Estimated by a model fitted to DFT

1. 4H-SiC (space group P63mc), interstitial Cl next to interstitial N: estimated HSE06 E_b (Cl_i^{+} + N_i^{0} -> (Cl_i-N_i)^{+}, isolated defects minus complex) 1.16 eV